Surrogate-model predictions

R-3m RbDyO2(0001) on F-43m BN(110)
functional: ML-predicted r²SCAN+rVV10
work of separation: 0.38 J/m2

tetragonal TeO2(100)/cubic PbTe(111) junction
functional: ML-predicted r²SCAN+rVV10
work of separation: 0.8 J/m2

I4/mmm HfH2(101) on P63/mmc Ti2GaN(0001)
functional: ML-predicted r²SCAN+rVV10
work of separation: 3.46 J/m2

Pnma FeB(210) on P4/mmm CoPt(001)
functional: ML-predicted r²SCAN+rVV10
work of separation: 4.44 J/m2

Pm-3n Mo3Ge(100) on P-3m1 SrZn2P2(0001)
functional: ML-predicted r²SCAN+rVV10
remark: this method failed a lab check: work of separation
work of separation: 2.33 J/m2

cubic TiNiSn(110)/orthorhombic YAlO3(100) junction
functional: ML-predicted r²SCAN+rVV10
work of separation: 1.68 J/m2

HfSi2(101)–Re(0001) interface
functional: ML-predicted r²SCAN+rVV10
remark: this method has passed no lab check, and failed one on pairs that react
work of separation: 3.72 J/m2

cubic LaSe(100)/cubic NiMnSb(110) junction
functional: ML-predicted r²SCAN+rVV10
work of separation: 1.49 J/m2

β-DyH2(110)/cubic Y2O3(110) junction
functional: ML-predicted r²SCAN+rVV10
remark: this method failed a lab check: work of separation
work of separation: 1.81 J/m2

YVO4(100)–Ta(110) interface
functional: ML-predicted r²SCAN+rVV10
remark: this method failed a lab check: a work of adhesion's change between two substrates
work of separation: 1.76 J/m2

tetragonal YSi2(103)/tetragonal SmSF(001) junction
functional: ML-predicted r²SCAN+rVV10
remark: this method failed a lab check: work of separation
work of separation: 0.83 J/m2

Pm-3m NdZn(110) on Fm-3m KI(100)
functional: ML-predicted r²SCAN+rVV10
remark: this method failed a lab check: work of separation
work of separation: 0.4 J/m2

monoclinic Ag2ZnSiO4(010)/monoclinic InGa3N4(010) [wurtzite (11-20)] junction
functional: ML-predicted r²SCAN+rVV10
work of separation: 1.33 J/m2

413 MAX phase AlTi4N3(0001)/hexagonal Zn(0001) junction
functional: ML-predicted r²SCAN+rVV10
work of separation: 3.34 J/m2

P4/mbm Nb3Si2(100) on R-3m CdCl2(0001)
functional: ML-predicted r²SCAN+rVV10
remark: this method failed a lab check: work of separation
work of separation: 1.22 J/m2

tetragonal Sn(110)/orthorhombic perovskite BaTiO3(100) junction
functional: ML-predicted r²SCAN+rVV10
remark: this method failed a lab check: work of separation
work of separation: 0.63 J/m2

cubic Mo3Ge(100)/orthorhombic inverse perovskite Sr3SiO(010) junction
functional: ML-predicted r²SCAN+rVV10
remark: this method failed a lab check: work of separation
work of separation: 1.92 J/m2

hexagonal GaN(10-10)/enargite-type Cu3PSe4(110) junction
functional: ML-predicted r²SCAN+rVV10
work of separation: 0.86 J/m2

C49 HfGe2(010)/orthorhombic BaPd(111) junction
functional: ML-predicted r²SCAN+rVV10
work of separation: 1.86 J/m2

L12 Ni3Si(100)/tetragonal Cr5B3(001) junction
functional: ML-predicted r²SCAN+rVV10
work of separation: 6.06 J/m2

P-3m1 Ni2In3(0001) on Pnma CsPbBr3(010)
functional: ML-predicted r²SCAN+rVV10
remark: this method failed a lab check: work of separation
work of separation: 0.59 J/m2

L12 TmIn3(100)/orthorhombic Nb5B6(010) junction
functional: ML-predicted r²SCAN+rVV10
work of separation: 3.92 J/m2

orthorhombic Ba2ZnBi2(010)/M-LiTa3O8(110) junction
functional: ML-predicted r²SCAN+rVV10
work of separation: 0.73 J/m2

C49 ZrSi2(001)/cubic FeS2(100) junction
functional: ML-predicted r²SCAN+rVV10
remark: this method failed a lab check: work of separation
work of separation: 1.54 J/m2

cubic Rb2S(110)/cubic Cu3NbSe4(110) junction
functional: ML-predicted r²SCAN+rVV10
work of separation: 1.16 J/m2

tetragonal CoPt(001)/trigonal Er2O2Se(0001) junction
functional: ML-predicted r²SCAN+rVV10
remark: this method failed a lab check: work of separation
work of separation: 1.98 J/m2

H-phase Ti2AlN(10-10)/tetragonal Ba2ZrO4(110) junction
functional: ML-predicted r²SCAN+rVV10
remark: this method failed a lab check: work of separation
work of separation: 0.98 J/m2

cubic ScS(100)/orthorhombic BaCO3(101) junction
functional: ML-predicted r²SCAN+rVV10
remark: this method failed a lab check: work of separation
work of separation: 0.69 J/m2

P63/mmc AuSn(10-10) on P-3m1 La2O3(0001)
functional: ML-predicted r²SCAN+rVV10
remark: this method failed a lab check: work of separation
work of separation: 0.58 J/m2

cubic Fe4N(110)/orthorhombic Ti6Ge5(010) junction
functional: ML-predicted r²SCAN+rVV10
work of separation: 3.89 J/m2

cubic PrH2(110)/cubic CsCl(100) junction
functional: ML-predicted r²SCAN+rVV10
remark: this method failed a lab check: work of separation
work of separation: 0.41 J/m2

trigonal SrMg2Bi2(10-11)/cubic BaSe(100) junction
functional: ML-predicted r²SCAN+rVV10
work of separation: 0.73 J/m2